Rough figures, taken from calculations and perturbed at random

- monoclinic HfO2, single In atom replacing Hf in the first coordination shell of substitutional Mg on the Hf site: approximate HSE06 (remark: the host may rearrange around In_Hf–Mg_Hf(0); the host may rearrange around Mg_Hf(+1)) binding energy (positive if they attract) (In_Hf(-1) + Mg_Hf(+1) → In_Hf–Mg_Hf(0)) 1.06 eV